# Learned estimates of DFT results (not simulated directly)

Ba3 Ge9 N14 [F23] was studied in ML-DFT-r2SCAN, where its conduction-band effective mass equals 0.30 m_e.